ML estimates (not calculations)

Crystal  Symmetry  Method  Remark  Result
Bi3TaO8  Pc  ML-r2SCAN+rVV10  -  K0 102 GPa
glassy MgO-SnO2 (31 mol% SnO2, balance MgO)  -  ML-r2SCAN+rVV10  a learned potential made the glass  energy of formation from the elements -2.43 eV atom⁻¹